Estimated by a model fitted to DFT

* CrN(100) deposited on CsCl(100): ML-predicted r2SCAN+rVV10 interface separation energy 0.48 J m-2
* HfSi2(010) deposited on PdAs2(100): ML-predicted r2SCAN+rVV10 interface separation energy 2.59 J m-2
* P6/mmm NbB2(10-11) on Pm-3m Ni3Ge(111): ML-predicted r2SCAN+rVV10 interface separation energy 3.57 J m-2
* As(0001) deposited on Li2O(111): ML-predicted r2SCAN+rVV10 (remark: this method failed a lab check: work of separation) interface separation energy 0.3 J m-2
* Sc2S3(001) deposited on BaCu2Se2(001): ML-predicted r2SCAN+rVV10 interface separation energy 1.07 J m-2
* PdS2(001) deposited on Ca3WO6(001): ML-predicted r2SCAN+rVV10 interface separation energy 0.74 J m-2
* SrTiO3(100) deposited on GaP(110): ML-predicted r2SCAN+rVV10 interface separation energy 0.8 J m-2
* Fm-3m Ca(111) on Pm-3m TiIr3(100): ML-predicted r2SCAN+rVV10 interface separation energy 3.08 J m-2
* La(001) on Mo5Si3(101) (W5Si3 structure): ML-predicted r2SCAN+rVV10 (remark: this method has passed no lab check, and failed one on pairs that react) work of interfacial separation per unit area 3.29 J m-2
* ThIr5(0001) deposited on K3Sb(0001): ML-predicted r2SCAN+rVV10 (remark: this method failed a lab check: work of separation) interface separation energy 1.62 J m-2
* Hf3Te2(001) deposited on cubic HfO2(111): ML-predicted r2SCAN+rVV10 (remark: this method failed a lab check: work of separation) interface separation energy 0.36 J m-2
* Pa(110) deposited on SrCN2(01-12): ML-predicted r2SCAN+rVV10 (remark: this method failed a lab check: work of separation) interface separation energy 1.27 J m-2